Machine-learning estimates, not calculations

Pm-3m PdCu3(110) on P63/m Nb3Te4(10-10) by ML-estimated r2SCAN+rVV10 => work of interfacial separation 2.07 J/m2
Pnma TiB(001)/Pm-3m LaPd3(100) junction by ML-estimated r2SCAN+rVV10 => work of interfacial separation 4.64 J/m2
Fm-3m MgO(100)/P-4m2 CdZnTe2(001) [zincblende (100)] junction by ML-estimated r2SCAN+rVV10 => work of interfacial separation 0.38 J/m2
Pm-3m Ti3InN(111)/P6/mmm TiB2(0001) junction by ML-estimated r2SCAN+rVV10 => work of interfacial separation 6.58 J/m2
P4_2/mmc PtS(100)/F-43m BN(110) junction by ML-estimated r2SCAN+rVV10 => work of interfacial separation 1.19 J/m2
Fm-3m LaH2(111)/Pnma Fe3C(110) junction by ML-estimated r2SCAN+rVV10 => work of interfacial separation 1.81 J/m2
Im-3m Cr(100) on R-3m Bi2Te3(0001) by ML-estimated r2SCAN+rVV10 (remark: this method failed a lab check: work of separation) => work of interfacial separation 1.56 J/m2
P6_3/mmc Tl(10-11)/Fm-3m TaN(100) junction by ML-estimated r2SCAN+rVV10 => work of interfacial separation 1.04 J/m2
P4/mmm CoPt(101) on I4/mmm TaNi2(112) by ML-estimated r2SCAN+rVV10 => work of interfacial separation 4.3 J/m2
Fm-3m Pt(111) on Pm-3m FeCo(110) by ML-estimated r2SCAN+rVV10 => work of interfacial separation 4.72 J/m2
P6_3mc ZnO(0001)A/R-3 CrBr3(0001) junction by ML-estimated r2SCAN+rVV10 => work of interfacial separation 0.43 J/m2
P6_3/mmc Zr(0001)/P4_2/nmc Nb4O5(201) junction by ML-estimated r2SCAN+rVV10 => work of interfacial separation 3.32 J/m2
Pnma NiGe(001)/I4/mcm Nb5Si3(100) junction by ML-estimated r2SCAN+rVV10 => work of interfacial separation 4 J/m2
P4/mbm Nb3B2(110)/Cmcm FeAl6(100) junction by ML-estimated r2SCAN+rVV10 => work of interfacial separation 3.71 J/m2
P4_2/mnm CoGa3(100)/P4/mmm FePt(100) junction by ML-estimated r2SCAN+rVV10 => work of interfacial separation 3.47 J/m2
R-3m PtTe(0001) on P-6m2 ZrTe(11-20) by ML-estimated r2SCAN+rVV10 => work of interfacial separation 1.18 J/m2